- Nb2Te8W7 [P4/m]: ML-DFT (r2SCAN) highest phonon frequency ω<sub>max</sub> 261 cm⁻¹
- C2H3AgN4 [C2/c]: ML-r²SCAN+rVV10 energy separation between the two highest valence bands 0.004 eV
- CdZr<sub>2</sub>Ir<sub>3</sub>Al<sub>3</sub> [Amm2, orthorhombic]: ML-DFT (r2SCAN) σ<sub>abs</sub>/V for a small spherical nanoparticle in water at λ = 400–700 nm 12.5 μm²/μm³
- Cu2Ag2PdS [P2/c]: ML-DFT (r2SCAN) Im ε<sub>inter</sub> at ħω = 5 eV 5.81
- SrTi4O9 [Pmmn], (001) surface: ML-DFT (r2SCAN) height of occupied surface states above the valence-band maximum (VBM) 0.241 eV
- Sc<sub>2</sub>In<sub>7</sub>Ge [P-4m2, tetragonal]: ML-DFT (r2SCAN) elastic stiffness constant C<sub>44</sub> 17.5 GPa
- Mo2Ir2TmB5 [No. 44]: ML-DFT (r2SCAN) average interband ε₂ between 800 and 2500 nm 36.3
- Mg<sub>2</sub>Au<sub>4</sub>Zn<sub>3</sub>Si [P-4m2, tetragonal]: ML-DFT (r2SCAN) unscreened plasma energy of the conduction electrons 5.59 eV